Machine-learning estimates, not calculations

{"compound": "L21 Co2FeSi(100) deposited on orthorhombic Cu3Sn(021)", "method": "ML-r²SCAN+rVV10", "work of separation [J/m²]": 2.99}
{"compound": "hcp Os(10-10) deposited on α-SnWO4(010)", "method": "ML-r²SCAN+rVV10", "remark": "this method failed a lab check: work of separation", "work of separation [J/m²]": 1.38}
{"compound": "tetragonal Rb2CaH4(001) deposited on orthorhombic Si2CN4(100)", "method": "ML-r²SCAN+rVV10", "work of separation [J/m²]": 0.98}
{"compound": "bcc V(100) deposited on rhombohedral Sb2TeSe2(0001)", "method": "ML-r²SCAN+rVV10", "remark": "this method failed a lab check: work of separation", "work of separation [J/m²]": 2.43}
{"compound": "rhombohedral RbNdSe2(10-14) deposited on rhombohedral RbSmSe2(10-14)", "method": "ML-r²SCAN+rVV10", "work of separation [J/m²]": 0.87}
{"compound": "Al(001) on an In2O3(110) (bixbyite type) substrate", "method": "ML-r²SCAN+rVV10", "remark": "this method failed a lab check: a work of adhesion's change between two substrates", "work of separation [J/m²]": 2.19}
{"compound": "Nb(110) on a MnP-structured PdSi(111) substrate", "method": "ML-r²SCAN+rVV10", "remark": "this method has passed no lab check, and failed one on pairs that react", "work of separation [J/m²]": 3.8}
{"compound": "Au(111) on a S-terminated 211 MAX-structured Ti2SC(0001) substrate", "method": "ML-r²SCAN+rVV10", "remark": "this method has passed no lab check, and failed one on pairs that react", "work of separation [J/m²]": 0.97}
{"compound": "tetragonal CoSn2(100) deposited on cubic Si(100)", "method": "ML-r²SCAN+rVV10", "remark": "this method failed a lab check: work of separation", "work of separation [J/m²]": 1.78}
{"compound": "trigonal TiSe2(0001) deposited on rhombohedral LaCuO2(11-20)", "method": "ML-r²SCAN+rVV10", "remark": "this method failed a lab check: work of separation", "work of separation [J/m²]": 0.52}
{"compound": "Fd-3m C(110) on Fd-3m Gd2Ti2O7(110)", "method": "ML-r²SCAN+rVV10", "work of separation [J/m²]": 1.3}
{"compound": "hexagonal Ti2GaC(0001) deposited on trigonal MgBe2N2(0001)", "method": "ML-r²SCAN+rVV10", "remark": "this method failed a lab check: work of separation", "work of separation [J/m²]": 3.37}
{"compound": "K(110) on a B-terminated aluminium diboride-structured NbB2(0001) substrate", "method": "ML-r²SCAN+rVV10", "remark": "this method has passed no lab check, and failed one on pairs that react", "work of separation [J/m²]": 1.54}
{"compound": "fcc Au(111) deposited on cubic CuI(100)", "method": "ML-r²SCAN+rVV10", "remark": "this method failed a lab check: work of separation", "work of separation [J/m²]": 0.78}
{"compound": "orthorhombic TlAgTe(100) deposited on trigonal SrMg2Sb2(0001)", "method": "ML-r²SCAN+rVV10", "work of separation [J/m²]": 0.72}
{"compound": "cubic ScB12(111) deposited on hexagonal SrPd5(10-10)", "method": "ML-r²SCAN+rVV10", "work of separation [J/m²]": 3.97}
{"compound": "hexagonal C(0001) deposited on orthorhombic In4Te3(010)", "method": "ML-r²SCAN+rVV10", "remark": "this method failed a lab check: work of separation", "work of separation [J/m²]": 0.22}
{"compound": "Pm-3m LuMg(110) on P-31m Ta2N(10-10)", "method": "ML-r²SCAN+rVV10", "work of separation [J/m²]": 3.37}
{"compound": "bcc V(100) deposited on cubic CuI(100)", "method": "ML-r²SCAN+rVV10", "remark": "this method failed a lab check: work of separation", "work of separation [J/m²]": 1.47}
{"compound": "D88 Ti5Si3(0001) deposited on orthorhombic AgCu2PS4(010)", "method": "ML-r²SCAN+rVV10", "remark": "this method failed a lab check: work of separation", "work of separation [J/m²]": 2.74}
{"compound": "tetragonal NbP(103) deposited on triclinic Bi4O7(010)", "method": "ML-r²SCAN+rVV10", "remark": "this method failed a lab check: work of separation", "work of separation [J/m²]": 0.55}
{"compound": "R-3m PtTe(0001) on I-42d CuAlSe2(110)", "method": "ML-r²SCAN+rVV10", "remark": "this method failed a lab check: work of separation", "work of separation [J/m²]": 0.3}
{"compound": "Os(0001) on a Sr-terminated orthorhombic perovskite-structured SrZrO3(101) substrate", "method": "ML-r²SCAN+rVV10", "remark": "this method failed a lab check: a work of adhesion's change between two substrates", "work of separation [J/m²]": 0.92}
{"compound": "cubic AgCl(100) deposited on cubic KNiF3(100)", "method": "ML-r²SCAN+rVV10", "work of separation [J/m²]": 0.83}
{"compound": "I41md TaAs(103) on Pnna GeAsSe(001)", "method": "ML-r²SCAN+rVV10", "remark": "this method failed a lab check: work of separation", "work of separation [J/m²]": 0.33}
{"compound": "fcc Pt(100) deposited on oP10-CrB4(101)", "method": "ML-r²SCAN+rVV10", "work of separation [J/m²]": 4.65}
{"compound": "rhombohedral SmSI(0001) deposited on tetragonal BaTiO3(100)", "method": "ML-r²SCAN+rVV10", "work of separation [J/m²]": 0.38}
{"compound": "P63/mmc Ti2GaN(0001) on Pnma SrCO3(101)", "method": "ML-r²SCAN+rVV10", "remark": "this method failed a lab check: work of separation", "work of separation [J/m²]": 1.17}
{"compound": "monoclinic Cu2SiSe3(010) deposited on monoclinic Zn2V2O7(021)", "method": "ML-r²SCAN+rVV10", "work of separation [J/m²]": 1.02}
{"compound": "monoclinic ZnWO4(010) deposited on orthorhombic ScAlO3(100)", "method": "ML-r²SCAN+rVV10", "work of separation [J/m²]": 1.3}
{"compound": "orthorhombic Nb2B3(010) deposited on fcc Pt(111)", "method": "ML-r²SCAN+rVV10", "work of separation [J/m²]": 5.37}
{"compound": "CoAl(110) on a C-terminated tungsten carbide-structured WC(0001) substrate", "method": "ML-r²SCAN+rVV10", "remark": "this method has passed no lab check, and failed one on pairs that react", "work of separation [J/m²]": 5.59}